amorphous Ni54Mo46 at 2.712 g/cm³ was studied in ML-r²SCAN+rVV10 (remark: a learned potential made the glass), where its Young's modulus equals 221 GPa.
Within ML-HSE06, Rb2PbO3 (Pnma, no. 62) is found to have an electronic permittivity of 3.3.
Within ML-r²SCAN, Ag3DySiO5 (Cc, no. 9) (remark: 4f levels left out) is found to have an estimated band gap of 1.0 eV.
Within ML-r²SCAN, Al3IrGa (C2/m, no. 12) is found to have a plasma frequency of 4.3 eV.